Output of a DFT surrogate for real and hypothetical materials (not calculations).

orthorhombic Nb13W3 (131) (Amm2) by an ML model of the study of adsorption in HSE06 (starting from r²SCAN's structures) → E_ads(O) from HSE06 -2.4 eV
Na(111) on an IrP3(110) substrate by ML-r²SCAN+rVV10 (remark: this method failed a lab check) → interfacial work of separation 1.7 J/m2
tetragonal La3Sn (001) (I4/mmm) by ML-RPBE → nitrogen adsorption energy calculated with the RPBE functional -1.9 eV
rhombohedral CaSc2TiO6 (R3), Al_{Ti} by ML-r²SCAN with HSE06 band edges (remark: further charges may be stable) → acceptor ionization energy (0/−1) 1.2 eV
MgZn2O3 (P61), Al on Mg's site by ML-DD-RSH-CAM (remark: further charges may be stable) → (+1/0) thermodynamic transition level above the valence band edge 5.1 eV
ML GeS on an Au(111) electrode by ML-r²SCAN+rVV10 with HSE06 band edges (remark: this method failed a lab check) → Schottky barrier to the conduction band 1.3 eV
Pd4Al3Si (Pmm2) by ML-DFT-r2SCAN → ħω_p 5.5 eV
tetragonal TiAg15 (100) (P4/mmm) by ML-RPBE → oxygen adsorption energy calculated with the RPBE functional -0.9 eV
tetragonal CuCdAlTe3 (I-42d) by ML-r²SCAN+rVV10 → predicted E_gap 1.3 eV
In (I4/mmm), dilute S solute by ML-DFT-r2SCAN → solution energy relative to the elemental solute 0.1 eV
monoclinic Sc6BiAs2S3 (C2/m) by ML-r²SCAN+rVV10 → compression modulus 92 GPa
cubic CaZn3O4 (Pm-3n) by ML-DFT-HSE06 → predicted E_gap 2.6 eV
bilayer CdAl2S4 by ML-r²SCAN+rVV10 (remark: this method failed a lab check) → work of adhesion 0.31 J/m2
K2Li6TcI6Br6 (Imm2) by ML-DFT-HSE06 → predicted E_gap 2.3 eV
hexagonal CdS(10-10)/Ga2Te5(121) interface by ML-r²SCAN+rVV10 with HSE06 band edges → VBO (CdS relative to Ga2Te5) -0.9 eV
Cs2N2Cl (C2/m), (20-1) surface by ML-r²SCAN+rVV10 → surface energy per unit area 0.2 J/m2